Surrogate-model predictions

ML-HSE06 hybrid DFT gives Zr replacing In adjacent to Si replacing O in bixbyite indium(III) oxide [Ia-3] (remark: shallow levels aren't counted) a transition level above valence band (+7/+5) of 1.04 eV.
ML-HSE06 hybrid DFT predicts that S replacing Si adjacent to P replacing Si in 4H-silicon carbide has a binding energy (positive if they attract) (P_Si(+1) + S_Si(0) → P_Si–S_Si(+1)) of 0.47 eV.
estimated HSE06 hybrid DFT predicts that Y replacing Si adjacent to Sr replacing Si in α-quartz silica has a binding energy (positive if they attract) (Sr_Si(0) + Y_Si(-1) → Sr_Si–Y_Si(-1)) of 1.78 eV.
ML-predicted HSE06 hybrid DFT predicts that Y replacing Ga adjacent to Nb replacing Ga in β-gallium(III) oxide has a binding energy (positive if they attract) (Fermi level at the host's own trapped hole's level) of 0.15 eV.
estimated HSE06 hybrid DFT predicts that the N interstitial adjacent to Si replacing Zr in m-zirconium dioxide has a binding energy (positive if they attract) (Fermi level at the host's own trapped hole's level) of 2.29 eV.
ML-estimated HSE06 hybrid DFT predicts that the Be interstitial adjacent to C replacing As in zinc blende gallium arsenide [F-43m] has a binding energy (positive if they attract) (C_As(-1) + Be_i(0) → C_As–Be_i(-1)) of 0.55 eV.
surrogate HSE06 hybrid DFT predicts that Se replacing O adjacent to C replacing O in wurtzite zinc oxide [P6_3mc] has a binding energy (positive if they attract) (between neutral defects) of 0.52 eV.
ML-predicted HSE06 hybrid DFT gives the Be interstitial adjacent to Ta replacing Ge in rutile germania [P4_2/mnm] a binding energy (positive if they attract) (Ta_Ge(+1) + Be_i(+2) + 2 e⁻ → Ta_Ge–Be_i(+1)) of -0.04 eV.